ML-r²SCAN with HSE06's shift gives amorphous Ge26As5Se47Te22 (remark: a learned potential made the glass; this method failed a lab check) an estimated optical gap E_opt from Tauc extrapolation of 1.14 eV.
ML-r²SCAN with HSE06's shift gives amorphous Zr-doped Ta2O5 (20 cation % Zr) (remark: a learned potential made the glass; this method failed a lab check) an estimated optical gap E_opt from Tauc extrapolation of 4.70 eV.
ML-r²SCAN with HSE06's shift predicts that amorphous Si84B11Al5 oxide (remark: a learned potential made the glass; this method failed a lab check) has an estimated optical gap E_opt from Tauc extrapolation of 7.91 eV.
ML-r²SCAN with HSE06's shift gives a-(La0.84Bi0.16)2O3 (remark: a learned potential made the glass; this method failed a lab check) an estimated optical gap E_opt from Tauc extrapolation of 3.61 eV.
ML-r²SCAN with HSE06's shift predicts that amorphous arsenic-antimony-selenium (16 at.% As, 20 at.% Sb and 64 at.% Se) (remark: a learned potential made the glass; this method failed a lab check) has an estimated optical gap E_opt from Tauc extrapolation of 1.39 eV.
ML-r²SCAN with HSE06's shift gives amorphous germanium-antimony-selenium (3 at.% Ge, 20 at.% Sb and 77 at.% Se) (remark: a learned potential made the glass; this method failed a lab check) an estimated optical gap E_opt from Tauc extrapolation of 1.21 eV.
ML-r²SCAN with HSE06's shift gives amorphous germanium-arsenic-tellurium (22 at.% Ge, 41 at.% As and 37 at.% Te) (remark: a learned potential made the glass; this method failed a lab check) an estimated optical gap E_opt from Tauc extrapolation of 0.64 eV.
ML-r²SCAN with HSE06's shift gives a-Si24.4Al16.9O27.6N31.1 (remark: a learned potential made the glass; this method failed a lab check) an estimated optical gap E_opt from Tauc extrapolation of 5.04 eV.
ML-r²SCAN with HSE06's shift gives a-Si-Zr-Al-Na-O (cation ratio Si:Zr:Al:Na = 56:23:12:9) (remark: a learned potential made the glass; this method failed a lab check) an estimated optical gap E_opt from Tauc extrapolation of 5.88 eV.
ML-r²SCAN with HSE06's shift gives a-Hf-Al-La-Ba-O (cation ratio Hf:Al:La:Ba = 47:24:22:7) (remark: a learned potential made the glass; this method failed a lab check) an estimated optical gap E_opt from Tauc extrapolation of 5.60 eV.
ML-r²SCAN with HSE06's shift gives amorphous germanium-selenium-sulfur (7 at.% Ge, 34 at.% Se and 59 at.% S) (remark: a learned potential made the glass; this method failed a lab check) an estimated optical gap E_opt from Tauc extrapolation of 2.00 eV.
ML-r²SCAN with HSE06's shift gives amorphous La53Ga21Nb17Ni9 oxide (remark: a learned potential made the glass; this method failed a lab check) an estimated optical gap E_opt from Tauc extrapolation of 4.54 eV.
ML-r²SCAN with HSE06's shift gives amorphous hafnium-tellurium-selenium (51 at.% Hf, 42 at.% Te and 7 at.% Se) (remark: a learned potential made the glass; this method failed a lab check) an estimated optical gap E_opt from Tauc extrapolation of 2.09 eV.
ML-r²SCAN with HSE06's shift predicts that a-Y-Al-La-Ta-O (cation ratio Y:Al:La:Ta = 60:20:16:4) (remark: a learned potential made the glass; this method failed a lab check) has an estimated optical gap E_opt from Tauc extrapolation of 5.33 eV.
ML-r²SCAN with HSE06's shift gives amorphous N8Te42Se50 (remark: a learned potential made the glass; this method failed a lab check) an estimated optical gap E_opt from Tauc extrapolation of 0.83 eV.
ML-r²SCAN with HSE06's shift predicts that a-Hf27.5Mg7.9Ba3.9O48.6N12.1 (remark: a learned potential made the glass; this method failed a lab check) has an estimated optical gap E_opt from Tauc extrapolation of 3.99 eV.
ML-r²SCAN with HSE06's shift predicts that amorphous germanium-silicon-tellurium-selenium (8 at.% Ge, 13 at.% Si, 20 at.% Te and 59 at.% Se) (remark: a learned potential made the glass; this method failed a lab check) has an estimated optical gap E_opt from Tauc extrapolation of 1.28 eV.
ML-r²SCAN with HSE06's shift gives amorphous hafnium-tantalum-selenium (16 at.% Hf, 7 at.% Ta and 77 at.% Se) (remark: a learned potential made the glass; this method failed a lab check) an estimated optical gap E_opt from Tauc extrapolation of 1.67 eV.
ML-r²SCAN with HSE06's shift predicts that a-Ti-Ta-O (cation ratio Ti:Ta = 57:43) (remark: a learned potential made the glass; this method failed a lab check) has an estimated optical gap E_opt from Tauc extrapolation of 4.19 eV.
ML-r²SCAN with HSE06's shift predicts that a-Si32.8Al10.3O8.5N48.4 (remark: a learned potential made the glass; this method failed a lab check) has an estimated optical gap E_opt from Tauc extrapolation of 4.69 eV.
ML-r²SCAN with HSE06's shift predicts that amorphous Al71La20N9 oxynitride with 10% N (remark: a learned potential made the glass; this method failed a lab check) has an estimated optical gap E_opt from Tauc extrapolation of 5.00 eV.
ML-r²SCAN with HSE06's shift gives amorphous potassium-phosphorus-selenium-sulfur (5 at.% K, 30 at.% P, 52 at.% Se and 13 at.% S) (remark: a learned potential made the glass; this method failed a lab check) an estimated optical gap E_opt from Tauc extrapolation of 1.89 eV.
ML-r²SCAN with HSE06's shift gives amorphous tin-germanium-sulfur (12 at.% Sn, 29 at.% Ge and 59 at.% S) (remark: a learned potential made the glass; this method failed a lab check) an estimated optical gap E_opt from Tauc extrapolation of 1.75 eV.
ML-r²SCAN with HSE06's shift predicts that a-Ti-La-Nb-Si-O (cation ratio Ti:La:Nb:Si = 61:30:5:4) (remark: a learned potential made the glass; this method failed a lab check) has an estimated optical gap E_opt from Tauc extrapolation of 4.30 eV.
ML-r²SCAN with HSE06's shift gives a-Ta-La-Zr-Te-O (cation ratio Ta:La:Zr:Te = 54:24:12:10) (remark: a learned potential made the glass; this method failed a lab check) an estimated optical gap E_opt from Tauc extrapolation of 4.58 eV.
ML-r²SCAN with HSE06's shift gives a-Zr-Ta-B-Si-O (cation ratio Zr:Ta:B:Si = 39:30:24:7) (remark: a learned potential made the glass; this method failed a lab check) an estimated optical gap E_opt from Tauc extrapolation of 4.99 eV.
ML-r²SCAN with HSE06's shift gives amorphous W44Te34Pb22 oxide (remark: a learned potential made the glass; this method failed a lab check) an estimated optical gap E_opt from Tauc extrapolation of 3.80 eV.
ML-r²SCAN with HSE06's shift gives a-Al-Si-Y-Hf-O (cation ratio Al:Si:Y:Hf = 61:15:14:10) (remark: a learned potential made the glass; this method failed a lab check) an estimated optical gap E_opt from Tauc extrapolation of 6.05 eV.
ML-r²SCAN with HSE06's shift predicts that amorphous Zr23S54Se23 (remark: a learned potential made the glass; this method failed a lab check) has an estimated optical gap E_opt from Tauc extrapolation of 1.90 eV.
ML-r²SCAN with HSE06's shift predicts that a-Nb-Lu-Si-O (cation ratio Nb:Lu:Si = 65:27:8) (remark: a learned potential made the glass; this method failed a lab check) has an estimated optical gap E_opt from Tauc extrapolation of 4.34 eV.
ML-r²SCAN with HSE06's shift predicts that amorphous germanium-arsenic-tellurium-selenium (14 at.% Ge, 13 at.% As, 25 at.% Te and 48 at.% Se) (remark: a learned potential made the glass; this method failed a lab check) has an estimated optical gap E_opt from Tauc extrapolation of 1.19 eV.
ML-r²SCAN with HSE06's shift gives amorphous titanium-tellurium-selenium (31 at.% Ti, 63 at.% Te and 6 at.% Se) (remark: a learned potential made the glass; this method failed a lab check) an estimated optical gap E_opt from Tauc extrapolation of 1.13 eV.